Estimates, from a fitted model

For each compound: ML-estimated volume per atom [Å³]; ML-estimated Debye temperature [kelvins]; ML-estimated formation enthalpy [eV/atom]; ML-estimated bulk modulus [GPa]
V4GeN3, 10.25 593 -1.0 242
Mn2O7Cl2, 15.22 271 -0.75 21.0
AlInSe3, 26.6 210 -0.9 33.9
Sr3Ca5AgSb5F5, 24.0 263 -2.3 48.5
H5ClNO, 9.37 360 -0.74 20.0
CrNaO3, 13.57 355 -2.0 41.9
Yb2CoO2, 14.19 315 -2.4 120
BaMn7O12, 10.65 502 -2.2 162
BeSe2, 18.07 334 -0.56 75
Cu4SnTe4, 24.9 206 -0.20 44.2
CeIr2Pd3, 17.03 271 -0.46 187
CuGa2F8 (P2_1/c, No. 14), 11.90 382 -2.6 43.6
ErK3N3O12, 14.98 286 -1.3 28.7
K3B20, 10.62 871 -0.15 131
KBiO12N4, 13.83 249 -0.59 24.4
Cl6C3Te2SO3F3, 22.1 154 -0.8 9.6
AgCuFS, 15.72 201 -0.75 59
SeBr2O, 27.4 124 -0.39 9.1
Fe(NCSe)2, 18.96 214 0.22 21.0
MgVSF, 14.08 434 -2.1 84
K20Ca3P4N2O20 (P2_1/c, No. 14), 18.10 327 -2.2 38.1
P2NO7, 13.26 360 -1.5 22.7
MnH9C3O4Cl1.97I0.03, 11.19 286 -0.8 17.2
Tl3GeS6 (P6_3/mcm, No. 193), 25.8 163 -0.33 23.7